Compound & Theory & Remark & Result \\
\hline
amorphous Mg47Al46Si7 oxide & ML-HSE06 & a learned potential made the glass & predicted band gap E$_g$ including band-tail states 4.83 eV \\
amorphous Al72Y19S9 oxide & ML-HSE06 & a learned potential made the glass & predicted band gap E$_g$ including band-tail states 5.40 eV \\
amorphous SiTiO$_x$N$_y$ (Si:Ti = 84:16, O:N = 63:37) & ML-r2SCAN & a learned potential made the glass & predicted band gap E$_g$ including band-tail states 1.94 eV \\
amorphous Ge$_{0.15}$Si$_{0.15}$Te$_{0.24}$Se$_{0.46}$ & ML-r2SCAN+D3 & a learned potential made the glass & predicted band gap excluding tail states 1.47 eV \\
amorphous Ta$_{0.74}$Si$_{0.14}$Al$_{0.12}$O$_{2.31}$ & ML-r2SCAN & a learned potential made the glass & predicted band gap E$_g$ including band-tail states 3.68 eV \\
amorphous Si65La28Ta7 oxide & ML-r2SCAN & a learned potential made the glass & predicted band gap E$_g$ including band-tail states 4.38 eV \\
amorphous Al$_{0.06}$Ge$_{0.46}$Se$_{0.48}$ & ML-r2SCAN+D3 & a learned potential made the glass & predicted band gap excluding tail states 1.50 eV \\
amorphous Si$_{0.57}$Sr$_{0.33}$Sc$_{0.1}$O$_{1.62}$ & ML-r2SCAN & a learned potential made the glass & predicted band gap E$_g$ including band-tail states 4.42 eV \\